A fitted model's guesses for known or invented materials (not calculations):

We ran ML-DFT-HSE06 on Al7HfV7O29(CO3) [Cm] and found that its estimated band gap is 4.26 eV.